# Neural-network predictions for real and hypothetical materials

When tetragonal Sr$_2$RhAu$_3$Sb$_4$ (space group P$\bar{4}$m2, no. 115) is calculated with ML-r2SCAN, the VLT (10 nm film) is 36 %.
We ran ML-r2SCAN on monoclinic WTaNb$_2$C$_4$ (space group P2/m, no. 10) and found that its VLT (10 nm film) is 37 %.
We ran ML-r2SCAN on tetragonal CaMg$_8$Cu$_3$SiAu$_4$ (space group I4/mmm, no. 139) and found that its VLT (10 nm film) is 28 %.
When monoclinic Ti$_6$CSe$_2$ (space group C2/m, no. 12) is calculated with ML-r2SCAN, the VLT (10 nm film) is 23 %.
When tetragonal In$_5$NS$_4$ (space group I4/mmm, no. 139) is calculated with ML-r2SCAN, the VLT (10 nm film) is 69 %.
When La3YBi4 (space group Cmmm) is calculated with ML-r2SCAN+rVV10, the VLT (10 nm film) is 35 %.
We ran ML-r2SCAN on BaY2GaPd (space group P4/mmm) and found that its VLT (10 nm film) is 32 %.
We ran ML-r2SCAN on monoclinic Hf$_2$Sn$_3$Zr$_4$ (space group C2/m, no. 12) and found that its VLT (10 nm film) is 25 %.